All values below are estimates from a machine-learned model of what the named method would give, not calculations or measurements. Some random noise has been added.

Surrogate HSE06 | N occupying one Ge site as a nearest neighbour of La occupying one Si site in SiGe, ordered as zinc blende (the real alloy is random) | neutral binding energy (referenced to the two isolated neutral defects, positive if pairing is favoured) | about 3.7 eV
System: W at an interstitial site located at the Si(110)/VN boundary (remark: an idealized interface); functional: surrogate r2SCAN; dopant segregation energy: -1.2 eV.
In this work, the best-site segregation energy for N at a site normally held by Si at the interface of Si(001) with an overlayer of Nb3Rh (remark: an idealized interface) at the surrogate r2SCAN level is about -2.56 eV.
The surrogate HSE06 data give the association energy (energy released on pairing, with all species neutral) for a single Al interstitial and the Fe_B substitutional defect side by side in bulk hexagonal BN as 5.6 eV.
We consider Pd(111) in contact with SnO2(110) (rutile structure) across an interface containing 14.0 atoms of O per square nanometre (remark: not checked against measurements), for which the surrogate r2SCAN impurity-modified work of separation is 0.7 J/m2.
This section concerns the Ir(111)/CeO2(111) (fluorite structure) boundary decorated with 9.0e14 atoms/cm² of B (remark: this method failed a lab check: a work of adhesion's change between two substrates), whose relaxed separation work (lower of the values for leaving the impurity on the film or on the substrate) in surrogate r2SCAN+rVV10 is 3.2 J/m².
The surrogate HSE06 functional places the binding energy (cost of moving the two defects far apart, all species neutral) for the Nb_i defect in the first coordination shell of a single O vacancy in α-quartz SiO2 at 3.50 eV.
For the defect binding energy (pair and separate parts all uncharged, positive means bound) of the first-neighbour pair formed by a single O interstitial and a single Ag interstitial in rutile SnO2, surrogate HSE06 yields 1.5 eV.
For S at an interstitial site placed at the ZrSi (FeB type)-on-Ge(111) interface (remark: an idealized interface), the bulk-to-interface segregation energy expected from surrogate r2SCAN is -3.0 eV.
What does surrogate HSE06 give for the neutral complex binding energy of the 1NN complex of In substituting for Si with the Nb-on-Si substitution in SiGe, ordered as zinc blende (the real alloy is random)? about 1.36 eV.
The value we adopt for the surrogate HSE06 binding energy (drop in energy from two distant neutral defects to one neutral pair) of a single B interstitial in the first coordination shell of the Au_i defect in germanium is 1.5 eV.
The surrogate r2SCAN value of the bulk-to-interface transfer energy (dopant energy at the best interface site minus that in the semiconductor) for one S atom in an interstitial position at the Zr5Si3 (Mn5Si3 type)/Ge(110) interface (remark: an idealized interface) is -2.7 eV.
We report the surrogate HSE06 association energy (energy released on pairing, with all species neutral) for an extra O atom between lattice sites and Zn at an interstitial site in adjacent positions in the germanium lattice as 0.58 eV.
Within the surrogate r2SCAN approximation, the work of separation (relaxed, with the impurity staying on whichever surface gives the lower energy) for a layer of W(110) on a substrate of V-ended A15-type V3Si(001) with an amount of Ti equivalent to 0.58 ML sandwiched between them (remark: not checked against measurements) takes the value 4.8 J/m².
For the defect binding energy (pair and separate parts all uncharged, positive means bound) for the nearest-neighbour pair of interstitial N and a single Al interstitial in Si, the surrogate HSE06 value is 2.86 eV.
In this work, the total cluster binding energy for a vacancy whose nearest neighbours include one C and three Be in Si (Fd-3m) (remark: all defects neutral) at the surrogate HSE06 level is 4.8 eV.
